| Formula | Space group | Functional | Estimated band gap E_g [eV] |
|---|---|---|---|
| monoclinic RuAg8Ga2 | C2/m, no. 12 | ML-r2SCAN | 0.00 |
| orthorhombic Ta6PdTe | Cmcm, no. 63 | ML-PBEsol | 0.00 |
| triclinic ZnV2F12 | P-1, no. 2 | ML-r²SCAN+U+rVV10 | 3.09 |
| tetragonal Ir3BiN | P4/mmm, no. 123 | ML-r²SCAN+rVV10 | 0.00 |